Estimated by a model fitted to DFT

At the ML-predicted r2SCAN+rVV10 level, Pmmn Cu3Al(100) on R-3m Bi2Te3(0001) (remark: this method failed a lab check: work of separation) shows an interface separation energy of 0.77 J m-2. At the ML-predicted r2SCAN+rVV10 level, Pm-3m YPt3(111) on Pm-3m BaSnO3(100) (remark: this method failed a lab check: work of separation) shows an interface separation energy of 2.12 J m-2.